Surrogate-model predictions

With surrogate HSE, we obtain for an O-site vacancy complexed with interstitial Hf in monoclinic HfO$_2$ (remark: shallow levels aren't counted) a transition level below conduction band (+2/+1) of 1.37 eV.
With ML-HSE, we obtain for a Cl-on-O substitution complexed with a H interstitial defect in theta-Al$_2$O$_3$ (remark: shallow levels aren't counted) a transition level below conduction band (+2/0) of 2.82 eV.
With surrogate HSE, we obtain for a Ge-on-Si substitution complexed with a Sn-on-C substitution in 4H-SiC (P6$_3$mc) (remark: shallow levels aren't counted) a transition level below conduction band (+2/+1) of 2.87 eV.
Calculations on a Ta-on-La substitution complexed with a Ni interstitial defect in hexagonal La$_2$O$_3$ (P$\bar{3}$m1) with surrogate HSE (remark: shallow levels aren't counted) yield a transition level below conduction band (+1/0) of 0.99 eV.